compound; space group; system; functional; remark; result
AuBi2KS4; #36; -; ML-DFT (r2SCAN); -; predicted band gap 1.21 eV
AuMgSr; #62; neutral Sr-site vacancy, in the strontium-rich limit; ML-DFT (r2SCAN); -; defect formation energy 1.95 eV
Al0.625Ga0.375P0.375Sb0.625/In0.8125Al0.1875As, (110) orientation, at the in-plane lattice constant of GaAs; -; -; ML-HSE06 with spin–orbit coupling; this method failed a lab check; electron barrier from the first layer into the second -0.27 eV
Pd2Ir; #164; -; ML-DFT (r2SCAN); -; bulk modulus 236 GPa
Zn8Ir; #139; Zn–Ir exchange defect, charge: 0; ML-DFT (r2SCAN); -; energy to exchange two nearby atoms 0.45 eV
AlCuGeTe4; #143; -; ML-HSE06+D3; -; predicted band gap 0.98 eV
Sn13Co2; #2; -; ML-DFT (r2SCAN); -; plasma frequency 3.20 eV
amorphous Al2O3-MgO-BaO-ZrO2 (25.9 mol% MgO, 20.4 mol% BaO and 17.7 mol% ZrO2, balance Al2O3); -; -; ML-r²SCAN with HSE06's shift; "a learned potential made the glass; this method failed a lab check"; predicted Tauc gap 5.55 eV
NaCl-type TbAs; -; -; ML-r²SCAN+rVV10; without LO-TO splitting; top optical phonon 150 cm-1
amorphous C90Fe5Si5 at 3.354 g/cm³; -; -; ML-r²SCAN+rVV10; a learned potential made the glass; Young's modulus 664 GPa
MgSr3B2S6O25; #11; -; ML-r²SCAN+D4; -; bulk modulus 51.7 GPa
In0.8125Ga0.1875As/In0.25Ga0.75As0.25Sb0.75, (001) orientation, at the in-plane lattice constant of InP; -; -; ML-HSE06 with spin–orbit coupling; this method failed a lab check; hole barrier from the first layer into the second -0.65 eV
I-42d CuAlS2(110)/Aem2 Bi2TeO5(100) interface; -; -; ML-r²SCAN+rVV10 with HSE06 band edges; -; valence offset (film less substrate) 1.48 eV
AlAs0.5625P0.4375/AlAs0.875P0.125, (001) orientation, at the in-plane lattice constant of AlAs0.625P0.375; -; -; ML-HSE06 with spin–orbit coupling; this method failed a lab check; electron barrier from the first layer into the second 0.09 eV
Ba7B4Se13; #44; -; ML-HSEsol; -; predicted band gap 2.56 eV
Zn3Si on amorphous HfO2; -; -; ML-DFT (r2SCAN); a learned potential made the glass; unrelaxed work of separation 1.21 J/m²